Task: estimate the ML-HSE06 + SOC result for an In0.4375Al0.5625As0.8125P0.1875/AlAsSb (Sb content 31.25%) heterostructure, (001) orientation, at the in-plane lattice constant of InP (remark: this method failed a lab check).
Answer: ΔE_v (In0.4375Al0.5625As0.8125P0.1875 relative to AlAs0.6875Sb0.3125) -0.23 eV

Q: What does ML-r²SCAN+rVV10 give for Fm-3m ScS(100) on Fd-3m ZnGa2O4(110) (remark: this method failed a lab check)?
A: The ideal work of separation is 1.84 J/m^2.

Task: estimate the ML-r²SCAN+rVV10 result for PdIn2HfN4 (Pmn21).
Answer: bulk modulus K 148 GPa

Q: What does ML-r2SCAN meta-GGA give for C13H8N2O5 (No. 2)?
A: The electronic contribution to the dielectric constant is 3.27.

Q: What does ML-r2SCAN meta-GGA give for the (100) surface of Ca3Al2Sn4 (C2/m)?
A: The specific surface energy is 0.58 J/m^2.

Q: What does an ML model of a learned potential give for amorphous Ge8Te92?
A: The ρ is 5.69 g/cm³.

Q: What does ML-r2SCAN meta-GGA give for the neutral aluminum vacancy (VAl) in calcium hexaaluminate (No. 194) (aluminum chemical potential at its upper limit)?
A: The formation energy E_f is 11.57 eV.

Task: estimate the ML-r²SCAN with HSE06 band edges result for VZn3 on ZnO(0001) (remark: this method failed a lab check).
Answer: E_c − E_F at the interface -0.32 eV